Q: What does ML-r²SCAN with HSE06 band edges give for V3Pt on 6H-SiC(0001) (remark: this method failed a lab check)?
A: The barrier height ΦBn is 0.8 eV.